Does anyone have the ML-estimated static dielectric constant ε_s of Mg₃NaF₇ handy?
It's 6.5.
Does anyone have the ML-estimated static dielectric constant ε_s of NbCeSr₂O₆ handy?
It's 36.2.
Does anyone have the ML-estimated static dielectric constant ε_s of Al0.4Ga0.6PO4 handy?
It's 6.0.
Does anyone have the ML-estimated static dielectric constant ε_s of HPO₃ handy?
It's 6.9.
Does anyone have the ML-estimated static dielectric constant ε_s of H₆C₆SBrNO₃ handy?
It's 5.2.